A fitted model's guesses for real and hypothetical materials (not first-principles results).

MgPtSi3 in I4mm; ML-r2SCAN; reflectance (650 nm) 53.3 %
Sb4Si5O14(AsO4) in Pm; ML-HSE06; magnetic moment 0.002 μB per atom
tetragonal NiCs3F7 in P4/mbm, #127; ML-r²SCAN+U; ionic permittivity 4.32
Ca4HfN4 in P-1; ML-r2SCAN; predicted least direct gap slope with log volume -2.06 eV
tetragonal InPt14Sb in P4/mmm, #123; ML-r2SCAN; absorption of a small sphere in water (700 to 1350 nm) 3.28 μm²/μm³
rhombohedral ScNb3As6O24 in R3, #146; ML-r2SCAN; size of hydrostatic d 0.69 pC/N
monoclinic Au3Pt4Sn3Ag3Sc3 in Cm, #8; ML-r2SCAN; states at the Fermi level 0.340 per eV per atom
Mn in R3c; ML-r2SCAN; largest spin moment within a sphere 3.76 μB